Every entry in this file is a machine-learned estimate of what the listed functional would return, not a calculated or measured result. Some random noise has been added.

Using surrogate r2SCAN, we find that the relaxed work of separation (cost per unit area of detaching the film, with the impurity on the more favourable face) for YAlO3(001) (orthorhombic perovskite structure) covered first with H impurities at 1.2e15 cm⁻² and then with Cr(110) (remark: not checked against measurements) is 1.3 J/m2.
Here the film-substrate work of separation (including relaxation, with the impurity remaining on the surface where it is more stable) for the interface between Rh(001) and AlF3(10-10) (rhombohedral trifluoride structure) containing 1.3e15 atoms/cm² of Ti (remark: not checked against measurements) is given by surrogate r2SCAN as about 1.05 J/m2.
The surrogate r2SCAN result for the relaxed work of separation (cost per unit area of detaching the film, with the impurity on the more favourable face) of a film of Ir(001) on lithium niobate-type LiTaO3(10-10) with 5.7 atoms/nm² of B at the interface (remark: not checked against measurements) is 1.4 J/m2.
According to surrogate r2SCAN, the film-substrate work of separation (including relaxation, with the impurity remaining on the surface where it is more stable) for a layer of K(110) on a substrate of Ta-ended tungsten carbide-type TaN(0001) with a sheet density of 8.4e14 Cl atoms per cm² sandwiched between them (remark: not checked against measurements) equals 0.07 J/m².
Based on surrogate r2SCAN, the relaxed work of separation for an interface holding H at an areal density of 5.3 nm^-2 between V(110) and Mn5Si3-type Ti5Si3(10-10) (remark: not checked against measurements) is estimated at 4.2 J/m².
Next is the Mg(0001)/MoB2(10-14) (rhombohedral MoB2 structure) junction incorporating 5.1 atoms/nm² of Ti (remark: not checked against measurements), where surrogate r2SCAN puts the work of separation (relaxed, with the impurity staying on whichever surface gives the lower energy) at 2.3 J/m2.
This section concerns orthorhombic perovskite-type LaScO3(100) coated with Cu(111), with 5.8e14 atoms/cm² of H at the boundary (remark: not checked against measurements), whose relaxed interfacial work of separation in surrogate r2SCAN is about 0.9 J/m2.
For the Sn(100)/rhombohedral trifluoride-type AlF3(01-12) junction incorporating a sheet density of 4.2e14 N atoms per cm² (remark: this method failed a lab check: a work of adhesion's change between two substrates), the interfacial work of separation (both surfaces relaxed, impurity retained by the one that binds it more strongly) at the surrogate r2SCAN+rVV10 level of theory is about 0.3 J/m².
The surrogate r2SCAN number for the separation energy per unit area (after relaxation, impurity kept on the side that minimizes the energy) of Ag(111) on pseudobrookite-type Ta3N5(110) with 6.2e14 atoms/cm² of Zr between them (remark: not checked against measurements) is 1.84 J/m².
The short answer is that the surrogate r2SCAN+rVV10 relaxed work of separation (cost per unit area of detaching the film, with the impurity on the more favourable face) for the In(101)/Mo-ended CuAl2-type Mo2B(001) interface after the addition of 6.0e14 atoms/cm² of N (remark: this method has passed no lab check, and failed one on pairs that react) is 1.7 J/m².
At the surrogate r2SCAN level, the film-substrate work of separation (including relaxation, with the impurity remaining on the surface where it is more stable) for the interface between Ru(0001) and Zr-ended orthorhombic perovskite-type CaZrO3(010) containing N at 0.47 monolayer coverage (remark: not checked against measurements) is 0.56 J/m2.
For the relaxed separation work (lower of the values for leaving the impurity on the film or on the substrate) for an interface holding 10.7 S atoms per square nanometre between Bi(0001) and VC(001) (rock salt structure) (remark: not checked against measurements), the surrogate r2SCAN value is 0.2 J/m2.
Turning to Ni(111) in contact with AlN(10-10) (wurtzite structure) across an interface containing a sheet density of 9.7e14 H atoms per cm² (remark: not checked against measurements), the surrogate r2SCAN relaxed work of adhesion amounts to 1.0 J/m².
